crystal, space group, theory, vibrational free energy (600 K) [meV/atom]
V9Ga3Pt3Se8S16, Ibam, ML-DFT-r2SCAN, -116
GeCa3O4, Pmn21, ML-DFT-r2SCAN, -75
Hf3TiH14C14O14, P21/c, ML-DFT-r2SCAN, 90
MgBeS2, Pna21, ML-DFT-r2SCAN, -59